Calculated results with some random noise added

α-beryllium oxide, Li_Be-B_Be associate
functional: approximate HSE06
(0/-2) CTL above the VBM: 8.06 eV

wurtzite AlN (space group P63mc), Ge on Al's site next to O on N's site
functional: approximate HSE06
(0/-2) CTL above the VBM: 4.6 eV

hexagonal La2O3 (space group P-3m1), N on O's site next to Zr on La's site
functional: approximate HSE06
(0/-2) CTL above the VBM: 5.2 eV

ordered Hf0.5Zr0.5O2 (space group Pc, No. 7), N_O-Ga_Hf associate, ordered alloy phase
functional: approximate HSE06
remark: Ga_Hf–N_O(+6) may not be converged; Ga_Hf–N_O(+4) has rearranged away from the named sites
(+6/+4) CTL above the VBM: 0.38 eV

bixbyite indium oxide (space group Ia-3, No. 206), V_In-Ga_In associate
functional: approximate HSE06
remark: the host may rearrange around Ga_In–v_In(+1)
(+1/0) CTL above the VBM: 0.76 eV

zinc-blende Si0.5Ge0.5, V_Si-P_Ge associate, ordered alloy phase
functional: approximate HSE06
(0/-1) CTL above the VBM: 0.75 eV

monoclinic zirconia, La_Zr-Ca_Zr associate
functional: approximate HSE06
remark: the host may rearrange around Ca_Zr–La_Zr(-1)
(-1/-3) CTL above the VBM: 1.83 eV

m-hafnium oxide, Sc_Hf-Sc_Hf associate
functional: approximate HSE06
(0/-2) CTL above the VBM: 1.05 eV

2H-molybdenum disulfide, C_S-C_S associate
functional: approximate HSE06
(-1/-2) CTL above the VBM: 0.41 eV

4H-SiC (space group P63mc), B on C's site next to Mg on Si's site
functional: approximate HSE06
remark: B_C–Mg_Si(+3) can rearrange into a lower defect; B_C–Mg_Si can rearrange into a lower defect
(+3/-1) CTL above the VBM: 0.52 eV

α-alumina (space group R-3c, No. 167), V_O-C_O associate
functional: approximate HSE06
remark: C_O–v_O(+4) may not be converged
(+4/+2) CTL above the VBM: 2.09 eV

diamond-cubic Ge (space group Fd-3m), Al on Ge's site next to Ga on Ge's site
functional: approximate HSE06
remark: Al_Ge–Ga_Ge(-1) may not be converged
(-1/-2) CTL above the VBM: 0.4 eV